In place of calculations or measurements, all entries below give a machine-learned model's estimate of what the named method would yield. Some random noise has been added.

In the ML-predicted r²SCAN description of the Zr5Ge3/SiGe(110) heterointerface hosting a single C atom replacing Si (remark: an idealized interface), the interfacial segregation energy (energy at the preferred interface site, taking the semiconductor interior as zero) is about -1.82 eV.
Result for interstitial Cu at the interface of V (bcc) on Si(110) (remark: an idealized interface), ML-predicted r²SCAN level, best-site segregation energy: -1.29 eV.
We consider the Ni_i defect placed at the HfGe-on-Si(100) interface (remark: an idealized interface), for which the ML-predicted r²SCAN segregation energy (best interface site versus semiconductor bulk, negative values favour pile-up) is about -2.42 eV.
The ML-predicted r²SCAN value of the interface segregation energy for a single Mo interstitial placed at the V3Ge-on-SiGe(110) interface (remark: an idealized interface) is about -2.23 eV.
For the Te-on-Si substitution at the interface of Si(111) with an overlayer of TaB2 (remark: an idealized interface), we find the ML-predicted r²SCAN interfacial segregation energy (energy at the preferred interface site, taking the semiconductor interior as zero) to be -1.6 eV.
For reference, the ML-predicted r²SCAN interface segregation energy (referenced to the dopant inside the semiconductor, negative if the best interface site attracts it) for In substituting for Si at the Si(110) face beneath a layer of Pt (remark: an idealized interface) is about -2.31 eV.
The table lists the ML-predicted r²SCAN energy of segregation (dopant at the optimal interface site minus dopant in the semiconductor) for NiGe on Ge(100) with C at a site normally held by Ge at the interface (remark: an idealized interface) as -0.6 eV.
